These calculated values have been blurred a little, so none is exact

Compound & Symmetry & System & Theory & Remark & Result \\
\hline
baddeleyite-type HfO2 & - & nearest-neighbour pair of a single S atom replacing O and the S_O substitutional defect & approximate HSE06 & a level of S_O–S_O may be missing & binding energy associated with S_O(0) + S_O(+2) → S_O–S_O(+2) 1.13 eV \\
β-Si3N4 & - & Al occupying one Si site as a nearest neighbour of a single Hf atom replacing Si & approximate HSE06 & - & complex binding energy for total charge -1 -0.1 eV \\
quartz-type GeO2 & - & silicon replacing a germanium atom beside a hafnium atom occupying a germanium site & approximate HSE06 & - & energy lowering upon pairing, Hf_Ge(+1) + Si_Ge(0) → Hf_Ge–Si_Ge(+1) -0.43 eV \\
cuprite Cu2O & - & Cl on O's site next to interstitial H & approximate HSE06 & - & pair binding energy at total charge +2 0.37 eV \\
bulk 2H-WS2 & - & vacancy of S next to a vacancy of W & approximate HSE06 & - & binding energy of the neutral pair 1.99 eV \\
α-GaN & - & Be on Ga's site next to P on N's site & approximate HSE06 & Be_Ga–P_N can rearrange into a lower defect & binding energy of the pair in charge state +1 1.87 eV \\
Hf0.5Zr0.5O2 in hafnia's polar orthorhombic form, with Hf and Zr in alternate (001) planes & - & substitutional Ga on the Hf site adjacent to a single H interstitial & approximate HSE06 & - & charge-conserving binding energy for Ga_Hf(0) + H_i(+1) → Ga_Hf–H_i(+1) 0.35 eV \\
4H-SiC & - & nearest-neighbour configuration of Sc substituting for Si and N on the C sublattice & approximate HSE06 & - & neutral-state association energy 3.66 eV \\
hexagonal La2O3 & - & Ge_La-Y_La pair & approximate HSE06 & Ge_La–Y_La(-1) has rearranged away from the named sites; the host may rearrange around Ge_La–Y_La(-1) & binding energy of the -1 complex 0.67 eV \\
rutile SnO2 & - & N on O's site next to Sb on Sn's site & approximate HSE06 & N_O–Sb_Sn(+6) may not be converged; the host may rearrange around N_O–Sb_Sn(+6); N_O(+5) can rearrange into a lower defect; N_O(+5) may not be converged; the host may rearrange around N_O(+5) & binding energy of the pair in charge state +6 -0.79 eV \\
cubic Y2O3 & Ia-3 & vacancy on the O sublattice paired with substitutional Zr on the Y site at nearest-neighbour distance & approximate HSE06 & - & pair binding energy at total charge +2 -0.49 eV \\
wurtzite AlN & - & Ca in place of one Al atom next to Ga substituting for Al & approximate HSE06 & - & binding energy (positive if they attract) (Fermi level at the conduction band's bottom) -0.33 eV \\